1. MgCoB4 [P6/mmm], Mg–Co antisite pair, charge: 0: ML-r2SCAN formation energy of a pair of neighbouring anti-site defects 1.84 eV
2. Na2HfTeO6 [R-3]: ML-r2SCAN me* 0.57 m0
3. Zr18Al5In10Si3 [Pm]: ML-r2SCAN predicted VBM–CBM gap 0.00 eV
4. N5H15B10IrO2 [P-1]: ML-r2SCAN+rVV10 me* 11.3 m0
5. Fe5Sn2B [I4/mcm], (100) face: ML-r2SCAN r²SCAN adsorption energy of O -0.31 eV
6. Mg4Ge4SeS7O4 [P-1]: ML-r2SCAN high-frequency relative permittivity 4.37
7. triclinic K2Mo4O13: ML-r2SCAN shear elastic modulus 14.8 GPa
8. Mg2Co2Ge [P4/mbm], (201) surface: ML-r2SCAN surface formation energy 1.21 J/m²